Estimates for ideal, clean interfaces

surrogate r²SCAN+rVV10 gives LaPt$_2$(111) [Fd-3m] with a Ti$_2$InN(0001) [P6$_3$/mmc] overlayer an ideal work of separation (W$_{sep}$) of 3.4 J/m².
surrogate r²SCAN+rVV10 gives HfO$_2$(10-1) [P2$_1$/c] with a ScSb(100) [Fm-3m] overlayer (remark: this method failed a lab check: work of separation) an ideal work of separation (W$_{sep}$) of 1.05 J/m².
surrogate r²SCAN+rVV10 gives R-3c Ti2O3(0001) on P63/mmc Zr(0001) an ideal work of separation (W$_{sep}$) of 2.21 J/m².
surrogate r²SCAN+rVV10 predicts that LuMg(100) [Pm-3m] with a PdTe(0001) [P6$_3$/mmc] overlayer has an ideal work of separation (W$_{sep}$) of 3.9 J/m².
surrogate r²SCAN+rVV10 predicts that P-3m1 Ni2In3(10-10) on Pm-3m ThRh3(111) has an ideal work of separation (W$_{sep}$) of 2.99 J/m².
surrogate r²SCAN+rVV10 gives HfO$_2$(001) [P4$_2$/nmc] with a ScAlN$_2$(010) [Pmc2$_1$] [wurtzite (10-10)] overlayer an ideal work of separation (W$_{sep}$) of 2.28 J/m².
surrogate r²SCAN+rVV10 predicts that Ti$_2$GaC(0001) [P6$_3$/mmc] with a LaH$_2$(110) [Fm-3m] overlayer has an ideal work of separation (W$_{sep}$) of 1.9 J/m².
surrogate r²SCAN+rVV10 gives LaRh(010) [Cmcm] with a SrMg(100) [Pm-3m] overlayer an ideal work of separation (W$_{sep}$) of 1.18 J/m².
surrogate r²SCAN+rVV10 predicts that Po(100) [Pm-3m] with an Y$_2$C$_3$(100) [I-43d] overlayer has an ideal work of separation (W$_{sep}$) of 1.75 J/m².
surrogate r²SCAN+rVV10 gives BaNb$_4$O$_6$(100) [P4/mmm] with a NbO(100) [Pm-3m] overlayer an ideal work of separation (W$_{sep}$) of 4.86 J/m².
surrogate r²SCAN+rVV10 gives Ni$_2$In$_3$(0001) [P-3m1] with a WSi$_2$(110) [I4/mmm] overlayer an ideal work of separation (W$_{sep}$) of 2.29 J/m².
surrogate r²SCAN+rVV10 predicts that Sr$_4$As$_2$O(001) [I4/mmm] with a WB(001) [I4$_1$/amd] overlayer (remark: this method failed a lab check: work of separation) has an ideal work of separation (W$_{sep}$) of 1.08 J/m².
surrogate r²SCAN+rVV10 predicts that Ba$_2$ZnN$_2$(001) [I4/mmm] with an YP(100) [Fm-3m] overlayer (remark: this method failed a lab check: work of separation) has an ideal work of separation (W$_{sep}$) of 1.65 J/m².
surrogate r²SCAN+rVV10 gives TiRu(111) [Pm-3m] with a FePt(100) [P4/mmm] overlayer an ideal work of separation (W$_{sep}$) of 4.76 J/m².
surrogate r²SCAN+rVV10 predicts that P63/mmc NiSb(10-10) on I4/mmm NbPd3(001) has an ideal work of separation (W$_{sep}$) of 2.69 J/m².
surrogate r²SCAN+rVV10 predicts that the interface between Pt(111) and Ni$_2$Si(210) (Co2Si structure) (remark: this method has passed no lab check, and failed one on pairs that react) has a separation work of 4.21 J/m².
surrogate r²SCAN+rVV10 gives Ag$_3$AsSe$_3$(11-20) [R3c] with an AlWO$_4$(20-1) [C2/m] overlayer an ideal work of separation (W$_{sep}$) of 0.38 J/m².
surrogate r²SCAN+rVV10 predicts that Ca(001) on Ni2Si(101) (Co2Si structure) (remark: this method has passed no lab check, and failed one on pairs that react) has a separation work of 2.46 J/m².
surrogate r²SCAN+rVV10 gives Na(111) [Im-3m] with an Au(110) [Fm-3m] overlayer an ideal work of separation (W$_{sep}$) of 1.88 J/m².
surrogate r²SCAN+rVV10 predicts that SrO(100) [Fm-3m] with a LaSF(101) [P4/nmm] overlayer has an ideal work of separation (W$_{sep}$) of 0.52 J/m².
surrogate r²SCAN+rVV10 predicts that P63/mmc BaAgSb(0001) on R3m MoS2(0001) has an ideal work of separation (W$_{sep}$) of 0.56 J/m².
surrogate r²SCAN+rVV10 gives ZrO$_2$(101) [P4$_2$/nmc] with a LiTl(110) [Pm-3m] overlayer (remark: this method failed a lab check: work of separation) an ideal work of separation (W$_{sep}$) of 0.83 J/m².
surrogate r²SCAN+rVV10 predicts that LaYO$_3$(110) [Pnma] with an Ag(111) [Fm-3m] overlayer (remark: this method failed a lab check: work of separation) has an ideal work of separation (W$_{sep}$) of 0.77 J/m².
surrogate r²SCAN+rVV10 predicts that Pm(0001) [P6$_3$/mmc] with a Pb(111) [Fm-3m] overlayer has an ideal work of separation (W$_{sep}$) of 1.81 J/m².